Crystal & Space group & System & Functional & Remark & (0/−) level relative to the valence band maximum [eV] \\
\hline
wurtz-stannite Li$_2$CdSiS$_4$ & - & P$_{S}$ & ML-r2SCAN with HSE06 band edges & further charges may be stable & 1.8 \\
Cu$_2$HgIn$_2$S$_5$ & Cm & N$_{S}$ & ML-r2SCAN with HSE06 band edges & further charges may be stable & 0.0 \\
Be$_2$GaSbN$_4$ & I-4 & Li$_{Be}$ & ML-r2SCAN with HSE06 band edges & further charges may be stable & 0.5 \\
Ba$_8$Y$_4$CuW$_3$O$_{24}$ & I4/mmm & Co$_{Cu}$ & ML-DFT-HSE06 & further charges may be stable & 2.9 \\
LiNbS$_2$ & P6$_3$/mmc & N$_{S}$ & ML-DD-RSH-CAM & further charges may be stable & 0.0 \\
BaCu$_2$GeSe$_4$ & P3$_1$21 & Rh$_{Se}$ & ML-DD-RSH-CAM & further charges may be stable & 1.5 \\
Lu(SeO$_3$)F & P2$_1$/m & N$_{O}$ & ML-r2SCAN with HSE06 band edges & further charges may be stable & 2.4 \\
InP & F-43m & Sn$_{In}$ & ML-DD-RSH-CAM & further charges may be stable & 1.8 \\
NdMoO4Br & P-1 & Se on Br's site & ML-DFT-HSE06 & further charges may be stable; 4f levels left out & 1.9 \\
ZrSnO$_4$ & I4$_1$/amd & Pd$_{Zr}$ & ML-DFT-r2SCAN & further charges may be stable & 2.0 \\
Zn8Se7S & F-43m & N on S's site & ML-DFT-HSE06 & further charges may be stable & 0.1 \\
HgCd$_2$Te$_2$Se & Cmc2$_1$ & N$_{Te}$ & ML-DD-RSH-CAM & further charges may be stable & 0.1 \\
InPO$_4$ & Cmcm & Pd$_{In}$ & ML-DFT-HSE06 & further charges may be stable & 2.0 \\
Ca2NbScSi2O10 & P-1 & W on Nb's site & ML-DFT-HSE06 & further charges may be stable & 4.7 \\
Y$_5$Al$_5$In$_6$O$_{24}$ & Ia-3d & N$_{O}$ & ML-r2SCAN with HSE06 band edges & further charges may be stable & 2.3 \\
CdIn$_4$As$_6$Se$_4$ & P-1 & Ge$_{As}$ & ML-DFT-HSE06 & further charges may be stable & 0.1 \\